Task: estimate the ML-HSE06 result for the point defect S_N in yttrium mononitride (space group Fm-3m) (remark: further charges may be stable).
Answer: (+1/0) thermodynamic transition level above the valence band edge 1.05 eV